Read every value below as a machine-learned estimate of what the stated method would give, not as a calculation or measurement. Some random noise has been added.

The surrogate r2SCAN relaxed work of separation (cost per unit area of detaching the film, with the impurity on the more favourable face) for Pd(111) on RuO₂(100) (rutile structure) with 4.3e14 chlorine atoms per square centimetre trapped beneath the film (remark: not checked against measurements) is 0.6 J/m^2.
Result for the vacancy-H pair (Vac_Sc–Hᵢ) in cubic Sc₂O₃, surrogate HSE06 level, binding energy of the complex (energy cost of separating the pair) for neutral pair from neutral constituents: about 5.0 eV.
For reference, the surrogate r2SCAN segregation energy per atom (most stable interface position minus a position inside the semiconductor) for selenium on the Ge sublattice at the junction of TaSi₂ (CrSi2 type) and Ge(111) (remark: an idealized interface) is -1.85 eV.
The predicted relaxed adhesion energy (work per area to split the interface, minimized over which surface keeps the impurity) for an overlayer of Al₃Sc(111) on B-terminated HfB₂(0001) (aluminium diboride structure) with hydrogen at an areal density of 12.7 nm^-2 at the buried interface (remark: not checked against measurements), using surrogate r2SCAN, is 1.1 J/m^2.
[surrogate r2SCAN] The work of separation (relaxed separated slabs minus the joined interface, per unit area, with the impurity on its preferred side) for Zr-terminated ZrB₂(0001) (aluminium diboride structure) coated with CuAu(101), with 2.6e14 atoms/cm² of fluorine at the boundary (remark: not checked against measurements) is 2.2 J/m^2.
Going by surrogate HSE06, the association energy (neutral pair from neutral constituents, positive = bound) for a Ru-on-Mo substitution adjacent to a Nb-on-Mo substitution in 2H-MoS$_{2}$ (P6$_{3}$/mmc) should be 0.4 eV.
The surrogate HSE06 data give the binding energy (positive if they attract) (between neutral defects) for Zrᵢ–Vac_Se in zinc-blende ZnSe (F-43m, no. 216) as 2.43 eV.
Question: For the boron interstitial trapped by a monovacancy with four Sb substituted in its first shell in Ge, what is the interstitial binding energy (relative to the existing neutral cluster and a distant neutral interstitial, positive if bound) in surrogate HSE06? Answer: 3.0 eV.
Note on Mo(110) on B-terminated TiB₂(0001) (aluminium diboride structure) with sulfur at 3/4 monolayer coverage where the two meet (remark: not checked against measurements): relaxed separation work with surrogate r2SCAN is 0.17 J/m^2.
If you need the dopant segregation energy for a single gold interstitial at the Si(110) face beneath a layer of V (remark: an idealized interface), surrogate r2SCAN gives -2.42 eV.
[surrogate HSE06] The complex binding energy (neutral defects, positive if bound) for the Pt–S complex (Pt_i–S_O) in zinc oxide is about 0.4 eV.
Surrogate HSE06 predicts the binding energy (positive if they attract) (between neutral defects) for Br on Si's site next to interstitial Cl in diamond cubic Si (Fd-3m) to be 2.2 eV.
